# Output of a DFT surrogate for known or invented materials (not first-principles results)

We ran ML-r2SCAN+rVV10 on Cs2KBr3 in P-3m1 and found that its effective mass of a hole (m*h) is 4.1 m_0.
When tetragonal Al₅La₄Ba in P4/mmm is calculated with ML-DFT-r2SCAN, the Drude plasma energy ħΩ_p is 3.05 eV.
We ran ML-DFT-r2SCAN on NNaPt in P21/c and found that its bulk elastic modulus is 80 GPa.
When Ge₃₆S₅₇Si₇ glass is calculated with an ML model of a learned potential, the density ρ is 3.00 g/cc.
When rhombohedral HgAsP in R3m is calculated with ML-r2SCAN+rVV10, the bulk elastic modulus is 27.3 GPa.
We ran ML-DFT-PBEsol on the (10-14) surface of rhombohedral Zr₈SeO₃ in R32 and found that its work function is 3.24 eV.
When δ-Ni₂Si (101) on trigonal Te (10-10) is calculated with ML-r2SCAN+rVV10 with HSE06 band edges (remark: this method failed a lab check), the n-type barrier height is 0.29 eV.
When KCeI4 in C2/m is calculated with ML-DFT-r2SCAN, the electronic dielectric permittivity εel (r2SCAN meta-GGA) is 3.47.
We ran ML-DFT-r2SCAN on the (11-20) surface of Sc6Cu5 in P-3 and found that its work function is 3.44 eV.
We ran ML-DFT-HSE06 on LaSbO3 in P21/c and found that its formation energy from the elements is -2.45 eV/atom.
We ran ML-r2SCAN with HSE06 band edges on an IrSn/c-BN (001) stack (remark: this method failed a lab check) and found that its n-type barrier height is 3.61 eV.
When tetragonal CrMn₇Co₈S₁₆ in P-4 is calculated with ML-r2SCANh, the formation energy from the elements is -0.84 eV/atom.
When rhombohedral InV₂C in R-3m is calculated with ML-DFT-r2SCAN, the formation energy from the elements is -0.38 eV/atom.
When Nb4Cr2Ga3C3 in C2/c is calculated with ML-DFT-r2SCAN, the formation energy from the elements is -0.44 eV/atom.
When the (1 0 0) surface of orthorhombic AuSb₂ in Cmce is calculated with ML-DFT-r2SCAN, the work function is 4.57 eV.
When orthorhombic ordered RbSe₀.₂₅S₀.₇₅ in Cmmm is calculated with ML-r2SCAN and r2SCAN+rVV10, the static dielectric constant ε0 is 5.86.
We ran ML-DFT-r2SCAN on non-crystalline Zr₀.₄Pt₀.₄Ti₀.₂ (remark: a learned potential made the glass; the modulus is about 15% above a fully relaxed glass's) and found that its modulus of elasticity is 99 GPa.
We ran ML-r2SCAN+rVV10 on triclinic C₁₈H₂₀PbY₄O₆ in P-1 and found that its electron effective mass is 4.1 m_0.
When Sb (0001) bonded to BeAl₂O₄ (100) is calculated with ML-r2SCAN+rVV10 with HSE06 band edges, the n-type barrier height is 5.38 eV.
When a GaAsSb (Sb content 75%)/InAsP (P content 6.25%) heterostructure, coherently strained to (001)-oriented InAs₀.₅P₀.₅ is calculated with ML-HSE06+SOC (remark: this method failed a lab check), the valence band offset (GaAs₀.₂₅Sb₀.₇₅ relative to InAs₀.₉₃₇₅P₀.₀₆₂₅) is 0.48 eV.
We ran ML-DFT-r2SCAN on La2CaPuO8 in P1 and found that its formation energy from the elements is -3.07 eV/atom.
We ran ML-DFT-r2SCAN on triclinic Pb₅Ga₂Al₃TaLu₂O₁₈ in P1 and found that its bulk elastic modulus is 107 GPa.
When orthorhombic Ga₂CdGe₂O₈ in P2₁2₁2 is calculated with ML-DFT-r2SCAN, the isotopically pure average lattice thermal conductivity at 300 K (r2SCAN, BTE) is 3.2 W m-1 K-1.
When monoclinic ordered GaTe₀.₂₅Se₀.₇₅ in Cm is calculated with ML-r2SCAN+rVV10, the formation energy from the elements is -0.57 eV/atom.
When orthorhombic CoTi₃C in Cmcm is calculated with ML-DFT-r2SCAN, the formation energy from the elements is -0.51 eV/atom.
We ran ML-DFT-HSE06 on triclinic AgO₂F in P-1 and found that its predicted band gap is 2.02 eV.
We ran ML-DFT-r2SCAN on amorphous SiO2/HfO2 with an oxide layer of 75% P and 25% Li (remark: a learned potential made the glass; this method failed a lab check; the HfO2 is largely crystalline) and found that its ΔVth is -0.706 V.
We ran ML-DFT-r2SCAN on Sc6Ni2In in Immm and found that its Drude plasma energy ħΩ_p is 1.51 eV.
When the (0 0 1) surface of orthorhombic Ga₂La₃Si₃ in Cmcm is calculated with ML-DFT-r2SCAN, the Cl adsorption energy (r2SCAN) is -2.35 eV.
We ran ML-DFT-HSE06 on PdPtSnTe4 in Imma and found that its predicted band gap is 0.00 eV.
We ran ML-r2SCAN with HSE06's shift on Hf₃₁Se₂₅Te₄₄ glass (remark: a learned potential made the glass; this method failed a lab check) and found that its predicted optical band gap (Tauc) is 1.55 eV.
We ran ML-r2SCAN+rVV10 on the (001) surface of Mn2PtGa in P4/mmm and found that its work function is 4.26 eV.